Surrogate-model predictions

{"formula": "cubic AlP (100) grown on cubic PbTiO3 (110)", "xc": "ML-estimated r2SCAN+rVV10", "ideal work of separation (W_sep) [J m-2]": 1.4}
{"formula": "hexagonal CdSe (11-20) grown on α-Li3N (10-10)", "xc": "ML-estimated r2SCAN+rVV10", "ideal work of separation (W_sep) [J m-2]": 0.6}
{"formula": "cubic NdB6 (111) grown on cubic MgAl2O4 (111)", "xc": "ML-estimated r2SCAN+rVV10", "remark": "this method failed a lab check: work of separation", "ideal work of separation (W_sep) [J m-2]": 2.2}
{"formula": "TiAl(101) on GeO2(110) (rutile structure)", "xc": "ML-estimated r2SCAN+rVV10", "remark": "this method failed a lab check: a work of adhesion's change between two substrates", "separation work [J m-2]": 2.2}
{"formula": "β-Mg2Si (111) grown on cubic AlAs (110)", "xc": "ML-estimated r2SCAN+rVV10", "ideal work of separation (W_sep) [J m-2]": 0.8}
{"formula": "tetragonal Cu2HgGeS4 (110) grown on trigonal BaMg2P2 (0001)", "xc": "ML-estimated r2SCAN+rVV10", "ideal work of separation (W_sep) [J m-2]": 0.9}
{"formula": "C49 ZrSi2 (021) grown on rhombohedral Ge4As2Te7 (0001)", "xc": "ML-estimated r2SCAN+rVV10", "remark": "this method failed a lab check: work of separation", "ideal work of separation (W_sep) [J m-2]": 0.7}
{"formula": "tetragonal FePt (101) grown on cubic RbCl (110)", "xc": "ML-estimated r2SCAN+rVV10", "remark": "this method failed a lab check: work of separation", "ideal work of separation (W_sep) [J m-2]": 0.5}